The standard ML-estimated atomic volume of Ta3Ge is 17.24 Å³ per atom.

The standard ML-estimated direct gap of Ge0.5Sn0.5Se (Pnma) is 1.02 electronvolts.